Calculated results with some random noise added

{"compound": "wurtzite GaN", "space_group": "P63mc, hexagonal", "system": "Mg_Ga-Mg_Ga associate", "method": "approximate hybrid DFT (HSE06)", "association energy for Mg_Ga[−] + Mg_Ga[−] ⇌ (Mg_Ga–Mg_Ga)[2−] (isolated defects minus complex) [eV]": -0.67}
{"compound": "monoclinic HfO2", "space_group": "P21/c", "system": "W on Hf's site", "method": "approximate hybrid DFT (HSE06)", "(0/−) charge transition level above the VBM [eV]": 5.5}
{"compound": "4H-SiC", "system": "V_C-F_C associate", "method": "approximate hybrid DFT (HSE06)", "(+/0) charge transition level above the VBM [eV]": 1.92}
{"compound": "monoclinic ZrO2", "space_group": "P21/c, monoclinic", "system": "Si_Zr-C_O associate", "method": "approximate hybrid DFT (HSE06)", "(2+/2−) charge transition level above the VBM [eV]": 3.62}